* magnesium nickel chloride (MgNiCl4) in Imma, at 300 K: ML-r2SCAN+U+rVV10 κ_L (isotopically pure) 6 W/(m K)